Estimates, from a fitted model

# ML-estimated atomic volume [Å³]; ML-estimated Debye temperature [kelvin]
AsMg$_2$Na$_7$O$_8$: 12.99 479
Sn9Ag13: 20.6 183
AsCo4NO3: 10.75 400
SbAu$_2$: 20.0 166
Ba4SrP3Au3F34: 15.61 201
EuBCd: 20.6 247
Ta11(AgS6)5: 19.72 220
Hf$_2$BiN$_2$: 16.83 235
Nd$_{0.9}$Pr$_{0.1}$Sb (space group #225): 31.7 231
Li$_3$S$_2$AuAg$_{10}$Se$_6$: 20.5 162
LiAl$_3$Se$_2$H$_6$O$_{14}$: 9.18 569
Ca$_2$BP$_2$Br: 23.8 295
CaO$_2$Br$_6$H$_4$: 21.6 160
Ba(BeO)$_2$: 14.28 436
AuF$_6$ (space group #62): 14.54 161
Rb3PtCl5: 31.1 146
Y$_5$Si$_4$: 23.2 366
Sr$_2$YPS$_2$O$_{12}$ (space group #88): 12.77 418
Rb$_2$LaLiBi$_2$O$_6$: 18.51 226
SrBa$_2$As$_2$: 36.3 181
HgAg$_4$Ge$_2$S$_{6.3}$Te$_{0.7}$: 22.8 185
Y$_6$CdAl$_7$Fe$_2$Ge$_4$ (space group #127): 19.48 370
MnScH$_4$O$_2$F$_5$: 10.69 400
LiScSe2: 20.8 302